## P4/nmm SnO(001) on Pbcn MgNb2O6(100)
ML-r²SCAN+rVV10 with HSE06 band edges results
valence band offset Ev(SnO) − Ev(MgNb2O6): 2.5 eV

## amorphous AlCH (atomic ratio Al:C:H = 23:71:6, density 2.384 g/cm³)
ML-r²SCAN+rVV10 results
remark: a learned potential made the glass
E: 222 GPa

## Sc8Bi5Te (space group I-4)
ML-r2SCAN results
shear modulus μ: 34 GPa

## AlTlRb2O4 (space group P43212, no. 96)
ML-r2SCAN results
mh: 4 mₑ

## tetragonal Mo3B2(201)/La2Ti2O7(110) [Fd-3m] interface
ML-r²SCAN+rVV10 with HSE06 band edges results
remark: this method failed a lab check
ΦBn: 0.8 eV

## TcIn2 (space group P4/nmm, no. 129)
ML-r2SCAN results
shear modulus μ: 42 GPa

## CuSrSF (space group P-42m, no. 111)
ML-r²SCAN+rVV10 results
remark: without LO-TO splitting
ω_max(Γ): 326 cm⁻¹

## amorphous Al25.8Sr12.1Si3.8O58.3
ML-r2SCAN results
remark: a learned potential made the glass
formation energy E_f: -3.2 eV/atom

## RhPdYP2 (space group P4/nmm, no. 129)
ML-r2SCAN results
estimated band gap: 0.0 eV

## GaCuGe (space group P21/m, no. 11), (100) surface
ML-r2SCAN results
CO adsorption energy (r2SCAN): -0.4 eV

## Ba3Nb4O12 (space group Im-3), (310) surface
ML-r2SCAN results
E_surf: 1.2 J/m²

## amorphous Si27.8Zn3.9B3.5O64.8
ML-r2SCAN results
remark: a learned potential made the glass
εs: 4.3

## β-AlxIn1−xGaO3 (x = 0.75)/β-(AlxGa1−x)2O3 (x = 0.25) heterojunction, coherently strained to (010)-oriented β-Ga2O3
an ML model of a dielectric-dependent hybrid + spin-orbit coupling results
remark: this method failed a lab check
conduction band offset Ec(β-Al0.5Ga1.5O3) − Ec(β-Al0.75In0.25GaO3): 0.0 eV

## Ru4Fe8Hf4C3 (space group P4/mmm, no. 123), neutral Ru vacancy (V_{Ru}), under ruthenium-rich conditions
ML-r2SCAN results
formation energy: 1.7 eV

## Zn4Dy8Ba5O21 (space group I4/m, no. 87)
ML-r2SCAN results
static relative permittivity: 20

## Al4Zr3Li6N10 (space group I4/m, no. 87), (321) surface
ML-r2SCAN results
E_surf: 1.4 J/m²

## Al2UB4Sb2O15 (space group C2, no. 5)
ML-r2SCAN results
high-frequency dielectric constant ε∞ (r2SCAN): 3.9

## tetragonal PrOCl(001) on a hexagonal ZnO(10-10) substrate
ML-r²SCAN+rVV10 with HSE06 band edges results
remark: 4f levels left out
valence band offset Ev(PrOCl) − Ev(ZnO): -1.0 eV

## filled skutterudite Fe4NpP12, P vacancy (V_{P})
ML-r²SCAN with HSE06 band edges results
remark: further charges may be stable
transition level ε(0/-) measured from the VBM: 0.6 eV

## BaSe2 (space group I4/mcm)
ML-r²SCAN+rVV10 results
mh: 0.6 mₑ

## Y7SrGe5P (space group I-4, no. 82)
ML-r2SCAN results
estimated band gap: 0.0 eV

## La3YO6 (space group R-3), F on O's site
ML-r²SCAN with HSE06 band edges results
remark: further charges may be stable
transition level ε(+/0) measured from the VBM: 5.0 eV

## Zn9Ag2Pd (space group P-1, no. 2)
ML-r2SCAN results
shear modulus μ: 39 GPa

## Cd6O (space group P-31c), O migration by the interstitial mechanism, path: the easiest
ML-r²SCAN on a learned potential's paths results
migration barrier Em: 0.9 eV

## Rh3Fe3Ta9MgO24 (space group P4/mmm, no. 123), T = 300 K
ML-r²SCAN+U results
isotope-pure lattice thermal conductivity (LTC): 6 W/(m·K)

## Al2Sr3As4 (space group C2/c, no. 15), W at the Al position (W_{Al})
ML-r²SCAN+rVV10 with HSE06 band edges results
remark: further charges may be stable
transition level ε(0/-) measured from the VBM: 1.4 eV

## amorphous GeTeS (atomic ratio Ge:Te:S = 11:76:13)
ML-r²SCAN+rVV10 results
remark: a learned potential made the glass
ΔEf: 0.1 eV/atom

## Ca3Sb2 (space group P-3m1, no. 164), (10-11) surface
ML-r2SCAN results
E_surf: 0.5 J/m²

## TiFe8Sb8Pt7O48 (space group P1)
ML-r²SCAN+U results
bulk modulus B: 196 GPa

## CoSc2YLaLiC6 (space group I4/mmm, no. 139)
ML-r2SCAN results
bulk modulus B: 121 GPa

## Sc7ZrV7O28(CO4) (space group Fmm2)
ML-HSE06 results
estimated band gap: 4.0 eV

## In0.125Ga0.875As0.6875P0.3125/AlxGa1−xAs (x = 0.6875) heterojunction, coherently strained to (001)-oriented ZnS0.75Te0.25
ML-HSE06 + spin-orbit coupling results
remark: this method failed a lab check
valence band offset Ev(In0.125Ga0.875As0.6875P0.3125) − Ev(Al0.6875Ga0.3125As): 0.3 eV